Output of a DFT surrogate (not simulated directly).

Q: What does ML-DFT-r2SCAN give for ScRu5 (Cmmm)?
A: The elastic shear modulus is 116 GPa.

Q: What does ML-r2SCAN+rVV10 give for KMg2BiTe (Pnma, no. 62)?
A: The elastic shear modulus is 15.7 GPa.

Q: What does ML-r2SCAN+rVV10 give for (NO)(PF5)(PF6) (P1, no. 1)?
A: The elastic shear modulus is 7.1 GPa.

Q: What does ML-DFT-r2SCAN give for Nb4Ga6Te5C2N (C2/m, no. 12)?
A: The elastic shear modulus is 25.5 GPa.

Q: What does ML-DFT-r2SCAN give for HfTi2Co2Ir2Pt4 (R-3, no. 148)?
A: The elastic shear modulus is 95 GPa.

Task: estimate the ML-DFT-r2SCAN result for Mg4Ti2IrPt3 (C2).
Answer: elastic shear modulus 51 GPa

Q: What does ML-DFT-r2SCAN give for VZn3 (I4/mmm)?
A: The elastic shear modulus is 70 GPa.

Q: What does ML-r2SCAN+rVV10 give for C6H10Cl6O2 (P2_1/c, no. 14)?
A: The elastic shear modulus is 5.3 GPa.

Q: What does ML-DFT-r2SCAN give for Al2Ge2O7 (P-31m, no. 162)?
A: The elastic shear modulus is 86 GPa.

Task: estimate the ML-r2SCAN+rVV10 result for Rb2CaSi4O10 (P-1, no. 2).
Answer: elastic shear modulus 26.3 GPa

Q: What does ML-r2SCAN+rVV10 give for Fr6Te2S (P-62m, no. 189)?
A: The elastic shear modulus is 5.5 GPa.

Task: estimate the ML-DFT-r2SCAN result for TiCo2Ga4 (Cmmm, no. 65).
Answer: elastic shear modulus 71 GPa

Task: estimate the ML-DFT-r2SCAN result for Si9Tc4AsP5W2 (I4mm, no. 107).
Answer: elastic shear modulus 160 GPa

Q: What does ML-DFT-r2SCAN give for Na2Hf(PO4)2 (P-3, no. 147)?
A: The elastic shear modulus is 28.5 GPa.

Task: estimate the ML-DFT-r2SCAN result for Tm8Ge4Ir3Rh9 (R-3m, no. 166).
Answer: elastic shear modulus 68 GPa

Q: What does ML-r2SCAN+U give for LiMn2AgS2O8F2 (P-1, no. 2)?
A: The elastic shear modulus is 24.1 GPa.